Estimates, from a fitted model

Table. ML-estimated band gap [eV].
NbFeO3: 1.09
BiErO3: 2.90
Cu0.941Na0.06In4.386Se8.613 (P-42m): 1.05
Ba2AsSmSe5: 1.85
BaV2Se0.94Te0.06O8: 2.32
Cd0.99Mn0.01SiO3: 4.58
Nd5Sb2O10Cl0.97Br0.03: 3.42
GaNb4O8: 0.40
Ag0.05Cu1.95CdGeSe4: 1.23
Mn0.96Fe0.04Rh2O4: 1.94
N0.95P0.05: 5.91
K3Sb4.5Ta0.5O14: 3.50
Fe3WO6I3: 2.00
HgYRbS3: 3.13
Sb2O2.7S0.3: 2.93
HfPr2Gd4I2O10: 4.07
K1.25Bi5.075Sb2.175Se15Pb3.5: 0.52
FeHBrO4: 2.37
CuFeSeO: 0.50
Sr2PBrO4: 6.16
BaLa0.001Zr0.37S3.629 (Pm-3m): 2.35
FeNaGeO4: 2.57
Na2CdSi1.6Sn0.4S6: 2.94
Al0.49Ga0.51As0.56Sb0.44: 1.40